A fitted model's guesses for known or invented materials.

Q: What does ML-DFT-r2SCAN give for CaIr3Te (space group Pc)?
A: The shear elastic modulus is 43.9 GPa.

Task: estimate the ML-DFT-r2SCAN result for La4IrZn3 (space group Pmmm).
Answer: estimated bandgap 0.00 eV

Task: estimate the ML-DFT-HSE06 result for LiInBr4 (space group P-42c).
Answer: estimated bandgap 4.15 eV

Task: estimate the ML-DFT-r2SCAN result for amorphous Hf49B34Fe11P6 (remark: a learned potential made the glass; the modulus is about 15% above a fully relaxed glass's).
Answer: E-modulus 167 GPa

Q: What does ML-r2SCAN+U give for Mn3Bi8RuO44 (space group P2/m)?
A: The estimated bandgap is 0.55 eV.

Q: What does ML-RPBE give for the (001) surface of NbGaSb (space group P4/nmm)?
A: The E_ads(C) from RPBE is 3.34 eV.

Q: What does ML-DFT-r2SCAN give for CaCu4Ag (space group P-6m2)?
A: The room-temperature resistivity is 6.5 μΩ cm.

Q: What does ML-r2SCAN with HSE06 band edges give for the PdCoO2/Si(111) metal-semiconductor junction, with Ga segregation (remark: this method failed a lab check)?
A: The electron injection barrier is 0.31 eV.

Q: What does ML-r2SCAN+rVV10 give for K2Sc2TiTe6 (space group C2/m)?
A: The electron effective mass m* is 1.42 m_0.

Task: estimate the ML-DFT-r2SCAN result for GaZr2Mo5Ge4Al12 (space group P4/mmm).
Answer: shear elastic modulus 101 GPa

Task: estimate the ML-r2SCAN+rVV10 with HSE06 band edges result for the monoclinic Pt6Si5(001)/cubic BN(111)B interface, fit 2 (remark: this method failed a lab check).
Answer: electron injection barrier 3.70 eV

Q: What does ML-r2SCAN+rVV10 give for amorphous 85.2Al2O3-14.8ZrO2 (mol%) (remark: a learned potential made the glass)?
A: The E-modulus is 161 GPa.

Task: estimate the ML-r2SCAN+U result for Fe and Te on each other's sites in Fe2TeO6 (space group P42/mnm) (charge: 0).
Answer: formation energy of a close antisite pair 1.81 eV

Task: estimate the ML-DFT-r2SCAN result for Zr9Mo4Ir (space group P63/mmc).
Answer: incompressibility 137 GPa

Task: estimate the ML-DFT-r2SCAN result for Li8As2Se (space group Immm).
Answer: hole mass 0.60 m_0

Task: estimate the ML-r2SCAN on a learned potential's paths result for vacancy-mediated gallium self-diffusion in Zn4Ga3 (space group Immm) (path: the easiest).
Answer: migration energy barrier 0.36 eV